| Compound | Method | Remark | Ev(first layer) - Ev(second layer) [eV] |
|---|---|---|---|
| InxAl1−xN (x = 0.1875)/AlxGa1−xN (x = 0.8125) interface, coherently strained to (10−10)-oriented ZnO | ML-HSE06 + SOC | this method failed a lab check | 0.1 |
| AlxGa1−xN (x = 0.3125)/Mg0.25Cd0.125Zn0.625O interface, coherently strained to (0001)-oriented ZnO | ML-HSE06 + SOC | this method failed a lab check | 0.0 |
| InxGa1−xAs (x = 0.6875)/InAs1−xPx (x = 0.6875) interface, coherently strained to (001)-oriented In0.25Al0.75As0.5Sb0.5 | ML-HSE06 + SOC | this method failed a lab check | 0.3 |
| InxAl1−xP (x = 0.6875)/Al0.875Ga0.125As0.625Sb0.375 interface, coherently strained to (001)-oriented GaAs | ML-HSE06 + SOC | this method failed a lab check | -0.8 |
| AlAs1−xSbx (x = 0.4375)/CdSe interface, coherently strained to (110)-oriented ZnTe | ML-HSE06 + SOC | this method failed a lab check | 1.0 |
| GaxAl1−xAs (x = 0.25)/GaAs1−xSbx (x = 0.9375) interface, coherently strained to (001)-oriented InP | ML-HSE06 + SOC | this method failed a lab check | -1.1 |
| In0.75Ga0.25As0.5625P0.4375/Al0.6875Ga0.3125As0.25Sb0.75 interface, coherently strained to (001)-oriented GaAs | ML-HSE06 + SOC | this method failed a lab check | -0.6 |
| In0.25Al0.75As/InAs0.0625P0.9375 on Ge(110) | ML-HSE06 + SOC | this method failed a lab check | -0.1 |
| In0.1875Al0.125Ga0.6875As0.625P0.375/In0.375Al0.625As0.75Sb0.25 on GaP(001) | ML-HSE06 + SOC | this method failed a lab check | -0.5 |
| Si/AlxGa1−xAs (x = 0.25) interface, coherently strained to (001)-oriented In0.4375Ga0.5625As | ML-HSE06 + SOC | this method failed a lab check | 0.1 |
| GaAs1−xSbx (x = 0.5625)/Al0.625Ga0.375As0.3125Sb0.6875 interface, coherently strained to (001)-oriented InP | ML-HSE06 + SOC | this method failed a lab check | 0.1 |
| InP/AlxGa1−xP (x = 0.3125) interface, coherently strained to (001)-oriented AlAs0.875P0.125 | ML-HSE06 + SOC | this method failed a lab check | 0.2 |
| HgxZn1−xSe (x = 0.5)/Ge interface, coherently strained to (110)-oriented GaAs | ML-HSE06 + SOC | this method failed a lab check | -0.8 |
| GaP1−xSbx (x = 0.25)/AlAs interface, coherently strained to (001)-oriented GaAs0.375P0.625 | ML-HSE06 + SOC | this method failed a lab check | 0.7 |
| GaAs0.75P0.0625Sb0.1875/Zn0.125Mg0.875S on GaAs(110) | ML-HSE06 + SOC | this method failed a lab check | 2.5 |
| Si0.09375Ge0.90625/Si0.3125Ge0.6875 on Si(001) | ML-HSE06 + SOC | this method failed a lab check | 0.2 |